At the ML-r²SCAN with HSE06 band edges level, Se incorporated on the S sublattice in CuPt<sub>2</sub>S<sub>4</sub> (space group No. 10) (under the most favorable growth conditions for the defect) (remark: further charges may be stable) shows a defect formation enthalpy with the Fermi energy at midgap of 0.10 eV.
According to ML-r²SCAN with HSE06 band edges, C vacancy in C6H4N2O (space group I-4m2) (in the growth that favours it most) (remark: further charges may be stable) has a defect formation enthalpy with the Fermi energy at midgap of 0.82 eV.
According to ML-r²SCAN with HSE06 band edges, a vanadium antisite on the Be site in FeBeVO<sub>5</sub> (space group No. 14) (under the most favorable growth conditions for the defect) (remark: further charges may be stable) has a defect formation enthalpy with the Fermi energy at midgap of -0.30 eV.
At the ML-r²SCAN with HSE06 band edges level, C incorporated on the O sublattice in Ca<sub>4</sub>Ta<sub>2</sub>O<sub>9</sub> (space group No. 14) (under the most favorable growth conditions for the defect) (remark: further charges may be stable) shows a defect formation enthalpy with the Fermi energy at midgap of 3.32 eV.
At the ML model of the study of a defect (r²SCAN, against HSE06's band edges) level, interstitial V in BiVO4 (space group P-1) (remark: further charges may be stable) shows a ΔH<sub>f</sub> of the defect at E<sub>F</sub> = E<sub>VBM</sub> + E<sub>g</sub>/2 in its most favorable growth limit of 0.51 eV.
According to ML-r²SCAN with HSE06 band edges, Li incorporated on the Mg sublattice in MgBe<sub>2</sub>S<sub>3</sub> (space group No. 9) (under the most favorable growth conditions for the defect) (remark: further charges may be stable) has a defect formation enthalpy with the Fermi energy at midgap of -0.22 eV.
According to an ML model of the study of a defect (r²SCAN+rVV10, against HSE06's band edges), N incorporated on the Te sublattice in ordered Mg<sub>0.5</sub>Cd<sub>0.5</sub>Te (space group No. 122) (remark: further charges may be stable) has a ΔH<sub>f</sub> of the defect at E<sub>F</sub> = E<sub>VBM</sub> + E<sub>g</sub>/2 in its most favorable growth limit of 1.96 eV.
According to ML-r²SCAN+rVV10 with HSE06 band edges, S on Zn's site in ZnCd2S3 (space group Cc) (in the growth that favours it most) (remark: further charges may be stable) has a defect formation enthalpy with the Fermi energy at midgap of 2.24 eV.
At the ML model of the study of a defect (r²SCAN+rVV10, against HSE06's band edges) level, a H interstitial defect in ordered Cd<sub>0.75</sub>Zn<sub>0.25</sub>Te (space group No. 156) (remark: further charges may be stable) shows a ΔH<sub>f</sub> of the defect at E<sub>F</sub> = E<sub>VBM</sub> + E<sub>g</sub>/2 in its most favorable growth limit of 1.95 eV.
According to ML-r²SCAN with HSE06 band edges, Cl on P's site in Sn(PO4)Cl (space group C2/c) (in the growth that favours it most) (remark: further charges may be stable) has a defect formation enthalpy with the Fermi energy at midgap of 6.25 eV.
According to ML-r²SCAN with HSE06 band edges, interstitial Ga in Ca<sub>3</sub>Ga<sub>2</sub>N<sub>4</sub> (space group No. 15) (under the most favorable growth conditions for the defect) (remark: further charges may be stable) has a defect formation enthalpy with the Fermi energy at midgap of 4.26 eV.
According to ML-r²SCAN with HSE06 band edges, Mg incorporated on the In sublattice in In<sub>3</sub>PO<sub>4</sub> (space group No. 173) (under the most favorable growth conditions for the defect) (remark: further charges may be stable) has a defect formation enthalpy with the Fermi energy at midgap of 1.84 eV.
At the ML-r²SCAN with HSE06 band edges level, Al on Ga's site in Y3Ga5O12 (space group Ia-3d) (in the growth that favours it most) (remark: further charges may be stable) shows a defect formation enthalpy with the Fermi energy at midgap of -0.21 eV.
According to ML-r²SCAN with HSE06 band edges, C on O's site in Bi2Te3·4H2O (space group Cm) (in the growth that favours it most) (remark: further charges may be stable) has a defect formation enthalpy with the Fermi energy at midgap of 3.12 eV.
At the ML model of the study of a defect (r²SCAN+rVV10, against HSE06's band edges) level, a H interstitial defect in CF<sub>2</sub> (space group No. 62) (remark: further charges may be stable) shows a ΔH<sub>f</sub> of the defect at E<sub>F</sub> = E<sub>VBM</sub> + E<sub>g</sub>/2 in its most favorable growth limit of 2.15 eV.
According to ML-r²SCAN with HSE06 band edges, Ba on Cd's site in CdZn4Se5 (space group I-4m2) (in the growth that favours it most) (remark: further charges may be stable) has a defect formation enthalpy with the Fermi energy at midgap of 1.92 eV.
At the ML-r²SCAN+rVV10 with HSE06 band edges level, a S antisite on the Zn site in Zn<sub>3</sub>TeS<sub>2</sub> (space group No. 9) (under the most favorable growth conditions for the defect) (remark: further charges may be stable) shows a defect formation enthalpy with the Fermi energy at midgap of 3.18 eV.
At the ML-r²SCAN+rVV10 with HSE06 band edges level, P on Li's site in Cs2Li2P2Se6 (space group C2/m) (in the growth that favours it most) (remark: further charges may be stable) shows a defect formation enthalpy with the Fermi energy at midgap of 1.40 eV.
At the ML-r²SCAN with HSE06 band edges level, Zr incorporated on the La sublattice in LaSeF (space group No. 194) (under the most favorable growth conditions for the defect) (remark: further charges may be stable) shows a defect formation enthalpy with the Fermi energy at midgap of 0.91 eV.
At the ML-r²SCAN with HSE06 band edges level, interstitial Lu in Lu2O3 (space group Ia-3) (in the growth that favours it most) (remark: further charges may be stable) shows a defect formation enthalpy with the Fermi energy at midgap of 0.27 eV.
At the ML-r²SCAN with HSE06 band edges level, a missing O atom in Hf<sub>5</sub>O<sub>9</sub>S (space group No. 29) (under the most favorable growth conditions for the defect) (remark: further charges may be stable) shows a defect formation enthalpy with the Fermi energy at midgap of 0.96 eV.
At the ML-r²SCAN with HSE06 band edges level, a missing As atom in MgHgSi<sub>2</sub>As<sub>4</sub> (space group No. 82) (under the most favorable growth conditions for the defect) (remark: further charges may be stable) shows a defect formation enthalpy with the Fermi energy at midgap of 2.26 eV.
According to ML-r²SCAN with HSE06 band edges, a missing Ba atom in BaBiTaO<sub>5</sub> (space group No. 154) (under the most favorable growth conditions for the defect) (remark: further charges may be stable) has a defect formation enthalpy with the Fermi energy at midgap of 1.25 eV.
According to an ML model of the study of a defect (r²SCAN, against HSE06's band edges), an Al interstitial defect in ordered Mg<sub>0.25</sub>Zn<sub>0.75</sub>O (space group No. 215) (remark: further charges may be stable) has a ΔH<sub>f</sub> of the defect at E<sub>F</sub> = E<sub>VBM</sub> + E<sub>g</sub>/2 in its most favorable growth limit of 1.02 eV.